According to ML-r²SCAN, aluminum tin yttrium calcium oxide glass (Sn/(Al+Sn+Y+Ca) = 0.26, Y/(Al+Sn+Y+Ca) = 0.18, Ca/(Al+Sn+Y+Ca) = 0.03) (remark: a learned potential made the glass) has a static dielectric constant of 12.3. At the ML-GGA-PBEsol level, La4Zn16Si7SnGe8N38 [P1] shows a bulk modulus of 165 GPa. According to ML-r2SCAN+rVV10, Te-Se-Ge-As glass (28 at.% Se, 23 at.% Ge and 8 at.% As, balance Te) (remark: a learned potential made the glass) has a density of 4.93 g/cm³. At the ML-r2SCAN+rVV10 level, HfMgScON glass (18.9 at.% Hf, 16.5 at.% Mg, 4.8 at.% Sc, 56.2 at.% O and 3.6 at.% N) (remark: a learned potential made the glass) shows a formation energy of -3.34 eV/atom. At the ML-r2SCAN+U level, RbCoO2 [P4/mmm] (at 300 K) shows an isotopically pure lattice thermal conductivity of 6.6 W/(m K). At the ML-r2SCAN+rVV10 with HSE06 band edges level, P-3m1 Ta2C(0001) on I4/mmm BaO2(001) (remark: this method failed a lab check) shows an electron barrier of 2.76 eV. According to ML-r²SCAN, Au with Li in solid solution (400 K) has a free energy of segregation to grain boundaries of -0.09 eV. At the ML-r²SCAN level, the ZnP6ON10(10-1) surface [C2/m, #12] shows an ionization potential of 6.32 eV. At the ML-r2SCAN+rVV10 with HSE06 band edges level, GaSe monolayer on a TiN(110) electrode (remark: this method failed a lab check) shows an electron barrier of 0.90 eV. At the ML-r²SCAN level, Pd3Sn3Sc4O18 [R3, #146] shows an electronic permittivity by r2SCAN of 6.26. At the ML-r²SCAN level, Sc12In9Si4Ag3Ge8 [P-6m2, #187] shows a resistivity at 300 K of 58 μΩ cm. At the ML-r²SCAN level, W3Co2SeCr [Fd-3m, #227] shows a bulk modulus of 237 GPa. According to an ML model of the study of adsorption in HSE06+D4 (starting from r2SCAN's structures), the Ta5Nb5Si6(010) surface [Cm, #8] has an adsorption energy of CO by HSE06+D4 of -3.04 eV. According to ML-r2SCAN+rVV10, Ti-Si-C glass (38 at.% Si and 10 at.% C, balance Ti, 2.195 g/cc) (remark: a learned potential made the glass) has a Young's modulus of 161 GPa. According to ML-r2SCAN+rVV10, Hg3MgS4 [P-43m, #215] has a bulk modulus of 61 GPa. At the ML-r²SCAN level, LiSi6C6 [P3m1, #156] shows a bulk modulus of 181 GPa.